Machine-learning estimates for real and hypothetical materials (not simulated directly)

A neutral Rh vacancy in Sr3RhH4O (#123) (Rh-rich) was studied in ML-r²SCAN, where its defect formation enthalpy ΔH_f equals 0.95 eV. A neutral O vacancy in AlIr2O6 (P321) (O-rich) was studied in ML-r²SCAN, where its defect formation enthalpy ΔH_f equals 3.71 eV. Within ML-r²SCAN, a neutral Sc vacancy in YSc3O6 (#206) (Sc-rich) is found to have a defect formation enthalpy ΔH_f of 13.74 eV. A neutral Al vacancy in YAl (#63) (Al-rich) was studied in ML-r²SCAN, where its defect formation enthalpy ΔH_f equals 2.13 eV. A neutral B vacancy in yttrium nickel borocarbide (#139) (B-rich) was studied in ML-r²SCAN, where its defect formation enthalpy ΔH_f equals 2.07 eV. A neutral O vacancy in CuAl3O6 (#14) (O-rich) was studied in ML-r²SCAN, where its defect formation enthalpy ΔH_f equals 1.98 eV. A neutral O vacancy in Rb2Zn2O3 (C2/m) (O-rich) was studied in ML-r²SCAN, where its defect formation enthalpy ΔH_f equals 4.07 eV. A neutral Se vacancy in Na3Sc3TeSe5 (Cm) (Se-rich) was studied in ML-r²SCAN, where its defect formation enthalpy ΔH_f equals 4.30 eV. A neutral Te vacancy in Mg2Zn8In2Te12S (#160) (Te-rich) was studied in ML-r2SCAN+rVV10, where its defect formation enthalpy ΔH_f equals 2.19 eV. A neutral Tl vacancy in Tl2MoO6 (P63/mcm) (Tl-rich) was studied in ML-r²SCAN, where its defect formation enthalpy ΔH_f equals 4.29 eV. A neutral B vacancy in Ta2CrB2 (#127) (B-rich) was studied in ML-r²SCAN, where its defect formation enthalpy ΔH_f equals 3.13 eV. Within ML-r2SCAN+rVV10, a neutral Ca vacancy in RbCaNbS4 (P21/m) (Ca-rich) is found to have a defect formation enthalpy ΔH_f of 7.29 eV. A neutral O vacancy in CmHf6N9 (#148) (O-rich) was studied in ML-r²SCAN, where its defect formation enthalpy ΔH_f equals 4.67 eV. A neutral Cr vacancy in VCrNi3Rh3 (#149) (Cr-rich) was studied in ML-r2SCAN+rVV10, where its defect formation enthalpy ΔH_f equals 2.21 eV. Within ML-r²SCAN, a neutral O vacancy in KHf3Sr4Ir4Ta4O24 (#215) (O-rich) is found to have a defect formation enthalpy ΔH_f of 5.00 eV. Within ML-r²SCAN, a neutral O vacancy in La4GaBiPtO6 (#123) (O-rich) is found to have a defect formation enthalpy ΔH_f of 5.31 eV. Within ML-r2SCAN+rVV10, a neutral Se vacancy in CsNaSr2V2Se7 (#4) (Se-rich) is found to have a defect formation enthalpy ΔH_f of 2.41 eV. Within ML-r2SCAN+rVV10, a neutral Te vacancy in Al2GeTe (#122) (Te-rich) is found to have a defect formation enthalpy ΔH_f of 4.03 eV. Within ML-r²SCAN, a neutral N vacancy in CaZr3N3H (#221) (N-rich) is found to have a defect formation enthalpy ΔH_f of 3.65 eV. Within ML-r²SCAN, a neutral O vacancy in GaNbO2 (#6) (O-rich) is found to have a defect formation enthalpy ΔH_f of 5.06 eV. A neutral Pt vacancy in Pt5BeGa (#123) (Pt-rich) was studied in ML-GGA-PBEsol, where its defect formation enthalpy ΔH_f equals 1.17 eV. A neutral Nb vacancy in NbZn (#227) (Nb-rich) was studied in ML-r²SCAN, where its defect formation enthalpy ΔH_f equals 1.80 eV. A neutral O vacancy in GaVMoO7 (#2) (O-rich) was studied in ML-r²SCAN, where its defect formation enthalpy ΔH_f equals 3.36 eV. A neutral Sb vacancy in Ca2InSbO6 (P21/c) (Sb-rich) was studied in ML-r2SCAN+U, where its defect formation enthalpy ΔH_f equals 11.84 eV. Within ML-r2SCAN+U, a neutral O vacancy in Cr2V3O8 (#12) (O-rich) is found to have a defect formation enthalpy ΔH_f of 4.89 eV. A neutral In vacancy in Mg3Au12In (#147) (In-rich) was studied in ML-r²SCAN, where its defect formation enthalpy ΔH_f equals 1.07 eV. Within ML-r²SCAN, a neutral O vacancy in calcium metavanadate (#12) (O-rich) is found to have a defect formation enthalpy ΔH_f of 3.91 eV. Within ML-r²SCAN, a neutral Ti vacancy in ordered SrHf0.125Ti0.875O3 (#107) (Ti-rich) is found to have a defect formation enthalpy ΔH_f of 14.18 eV. A neutral La vacancy in LaAu5S4 (#2) (La-rich) was studied in ML-r²SCAN, where its defect formation enthalpy ΔH_f equals 7.93 eV. A neutral K vacancy in K2Ca(SeO4)2·2H2O (#2) (K-rich) was studied in ML-r²SCAN, where its defect formation enthalpy ΔH_f equals 5.97 eV. A neutral Te vacancy in PtTe (#194) (Te-rich) was studied in ML-r²SCAN, where its defect formation enthalpy ΔH_f equals 1.33 eV. A neutral P vacancy in PAs4S8 (#216) (P-rich) was studied in ML-r²SCAN, where its defect formation enthalpy ΔH_f equals 1.19 eV.